ML-DFT-HSE06 predicts that S on N's site in Ga27As26N [P1] (remark: further charges may be stable) has an acceptor level (0/-) above Ev of 1.15 eV.
ML-DD-RSH-CAM predicts that Cl on O's site in P4ON6 [Pnnm] (remark: further charges may be stable) has an acceptor level (0/-) above Ev of 3.94 eV.
ML-DFT-HSE06 gives interstitial O in Ca2CdO3 [Cmc21] (remark: further charges may be stable) an acceptor level (0/-) above Ev of 2.26 eV.
ML-DFT-HSE06 gives Ca_i in ordered CaTe0.2S0.8 [I4/mmm, #139] (remark: further charges may be stable) an acceptor level (0/-) above Ev of 2.83 eV.
ML-r²SCAN+rVV10 with HSE06 band edges predicts that B vacancy in CsK2BSe3 [Pmmn] (remark: further charges may be stable) has an acceptor level (0/-) above Ev of 1.45 eV.
ML-DFT-HSE06 predicts that Ca_Y in Y2Cd2AsPO2 [Pm, #6] (remark: further charges may be stable) has an acceptor level (0/-) above Ev of 0.00 eV.
ML-r²SCAN with HSE06 band edges gives N on Se's site in Ag2CdSiSe4 [Pmn21] (remark: further charges may be stable) an acceptor level (0/-) above Ev of 0.30 eV.
ML-r²SCAN with HSE06 band edges predicts that Y_Ce in CeHf3O8 [P-1, #2] (remark: further charges may be stable) has an acceptor level (0/-) above Ev of 0.93 eV.
ML-r²SCAN+rVV10 with HSE06 band edges gives Cr_Mg in ordered Mg0.75Hg0.25Te [P-43m, #215] (remark: further charges may be stable) an acceptor level (0/-) above Ev of 1.65 eV.
ML-r²SCAN+rVV10 with HSE06 band edges gives V_Po in Be27PoS26 [P3m1, #156] (remark: further charges may be stable) an acceptor level (0/-) above Ev of 2.22 eV.
ML-DFT-HSE06 gives V_Ge in ordered GeTe0.5S0.5 [Pm, #6] (remark: further charges may be stable) an acceptor level (0/-) above Ev of 0.00 eV.
ML-r²SCAN with HSE06 band edges predicts that S_Al in Ag2TlAlS4 [I-4, #82] (remark: further charges may be stable) has an acceptor level (0/-) above Ev of 1.01 eV.